Rough figures, taken from calculations and perturbed at random

approximate HSE06 predicts that Mg substituting for Al paired with Mg on the Al site in wurtzite AlN has a binding energy (positive if they attract) (Mg_Al(0) + Mg_Al(0) + h⁺ → Mg_Al–Mg_Al(+1)) of -0.06 eV.

approximate HSE06 predicts that a nearest-neighbor pair of a Sn atom occupying an In site and a Sn atom occupying an In site in CuAu-type InGaAs2 (an ordered alloy) (remark: Sn_In–Sn_In(+2) can rearrange into a lower defect) has a binding energy (positive if they attract) (between neutral defects) of -0.3 eV.

approximate HSE06 predicts that F on O's site next to N on O's site in hafnon, HfSiO4 has a transition level above valence band (+2/+1) of 1.24 eV.

approximate HSE06 gives lanthanum replacing a zirconium atom paired with titanium in place of one zirconium atom in monoclinic ZrO2 a charge-conserving binding energy for La_Zr(-1) + Ti_Zr(0) → La_Zr–Ti_Zr(-1) of 0.56 eV.

approximate HSE06 predicts that Zn at a site normally held by Si with the Zn-on-Si substitution as its nearest neighbour in silicon has a binding energy evaluated at the valence band's top of 1.57 eV.

approximate HSE06 gives Hf on the Al site paired with Mg replacing an Al atom in θ-Al2O3 a E_B (neutral) of 5.89 eV.

approximate HSE06 gives a single Hf atom replacing La immediately neighbouring a vacancy on the O sublattice in hexagonal La2O3 a distance of the +2/+1 level below the conduction band of 0.58 eV.

approximate HSE06 gives C occupying one O site directly beside substitutional Al on the Si site in α-quartz SiO2 (P3221) a binding energy of the pair in charge state +1 of 2.88 eV.